Approximate values from a learned model for materials that may not exist (not first-principles results)

At the ML model of the study of a defect (r²SCAN+rVV10, against HSE06's band edges) level, H in an interstitial position (H_i) in As4CdGe2Mg (I-4) (remark: further charges may be stable) shows a defect formation energy at mid-gap under the most favorable growth conditions of 1.49 eV.

At the ML-r²SCAN level, amorphous aluminum hafnium tellurium magnesium oxide (Hf/(Al+Hf+Te+Mg) = 0.25, Te/(Al+Hf+Te+Mg) = 0.24, Mg/(Al+Hf+Te+Mg) = 0.09) (remark: a learned potential made the glass) shows a static dielectric constant ε0 of 13.3.